Output of a DFT surrogate for real and hypothetical materials.

When the (221) surface of RuTl in Pm-3m is calculated with ML-r²SCAN+rVV10, the work function is 4.22 eV.
We ran ML-DFT (r2SCAN) on IrAl2(010) surface in Pnma and found that its work function is 4.49 eV.
We ran ML-r²SCAN+rVV10 on palladium dioxide(100) surface in Pa-3 and found that its work function is 6.84 eV.
When Hf3Li(310) surface in Pm-3n is calculated with ML-DFT-PBEsol, the work function is 3.61 eV.
We ran ML-r²SCAN+rVV10 on Pd3PtInAl(010) surface in Pmn2_1 and found that its work function is 4.58 eV.
When Mg3TaRu4(103) surface in I4/mmm is calculated with ML-DFT (r2SCAN), the work function is 3.96 eV.
We ran ML-DFT (r2SCAN) on Mg3InAl(011) surface in Pnma and found that its work function is 3.76 eV.
When AuBi2Sb2(40-1) surface in C2/m is calculated with ML-r²SCAN+rVV10, the work function is 4.29 eV.
We ran ML-DFT (r2SCAN) on yttrium hexaboride(111) surface in Pm-3m and found that its work function is 4.24 eV.
We ran ML-DFT (r2SCAN) on PdSi15B8P8(30-1) surface in C2 and found that its work function is 5.02 eV.
We ran ML-DFT (r2SCAN) on the (104) surface of Nb5Fe3 in P4/mmm and found that its work function is 4.33 eV.
We ran ML-DFT (r2SCAN) on LaPt(31-1) surface in C2/m and found that its work function is 2.81 eV.
We ran ML-r²SCAN+rVV10 on elemental mercury(001) surface in Fm-3m and found that its work function is 4.45 eV.
When pentaniobium trisilicide(321) surface in I4/mcm is calculated with ML-DFT-PBEsol, the work function is 4.14 eV.
We ran ML-DFT (r2SCAN) on Nb3Ta(001) surface in P4/mmm and found that its work function is 3.66 eV.
When Np15Sn10Te16S24(0001) surface in R-3m is calculated with ML-DFT (r2SCAN), the work function is 5.41 eV.
When Nb6PdAu(321) surface in Pm-3 is calculated with ML-DFT (r2SCAN), the work function is 3.92 eV.
When Nb3W2Ge3C(10-11) surface in P6_3/mcm is calculated with ML-DFT (r2SCAN), the work function is 4.21 eV.
We ran ML-DFT (r2SCAN) on TaV5Si2(112) surface in P-4m2 and found that its work function is 3.95 eV.
When the (011) surface of Zr6Sn2N in P21/c is calculated with ML-DFT (r2SCAN), the work function is 3.92 eV.
When Mg2Pd9Be7(110) surface in Cmmm is calculated with ML-DFT (r2SCAN), the work function is 4.36 eV.
We ran ML-DFT (r2SCAN) on the (10-10) surface of MnRh3 in P63/mmc and found that its work function is 4.76 eV.
We ran ML-r²SCAN+D4 on copper(II) telluride(0001) surface in P-3m1 and found that its work function is 5.22 eV.
We ran ML-DFT (r2SCAN) on TiNb3C4(31-1) surface in C2/m and found that its work function is 3.63 eV.
When the (010) surface of Sn6Nb5Se16 in C2 is calculated with ML-DFT (r2SCAN), the work function is 4.57 eV.
When the (10-11) surface of LaV6O8 in R-3 is calculated with ML-DFT (r2SCAN), the work function is 2.91 eV.
We ran ML-r²SCAN+rVV10 on TaAu2(010) surface in Cmcm and found that its work function is 4.89 eV.
When NPt3(111) surface in Pm-3m is calculated with ML-DFT (r2SCAN), the work function is 5.73 eV.
When Y2Hf2N3(01-18) surface in R-3m is calculated with ML-DFT (r2SCAN), the work function is 2.59 eV.
When Nd5AsS5(11-1) surface in C2/m is calculated with ML-DFT (r2SCAN), the work function is 2.99 eV.
When Mn3Ge(021) surface in Cmcm is calculated with ML-DFT (r2SCAN), the work function is 4.06 eV.
When Pt5ScP(102) surface in P4/mmm is calculated with ML-DFT (r2SCAN), the work function is 4.98 eV.